Surrogate-model predictions for possibly hypothetical materials (not simulated directly).

Mn-Rh-Au compound MnRh2Au6 (#12)
functional: ML-r2SCAN
bulk modulus: 166 GPa

Pd-Au-Bi compound PdAuBi (#194)
functional: ML-r2SCAN+rVV10
bulk modulus: 119 GPa

Zn-Fe compound ZnFe31 (#225)
functional: ML-r2SCAN
bulk modulus: 170 GPa

Sr10CuPdRh2Au2 (#123)
functional: ML-r2SCAN+rVV10
bulk modulus: 30.7 GPa